Q: What does ML-r²SCAN give for amorphous In39Te25P23Sn13 oxide (remark: a learned potential made the glass)?
A: The static relative permittivity εr is 13.0.